# A fitted model's guesses for materials that may not exist (not calculations)

Crystal; Symmetry; Functional; Average sound speed v_avg [km s⁻¹]
CaBi2TiO6; R3; ML-DFT (r2SCAN); 1.96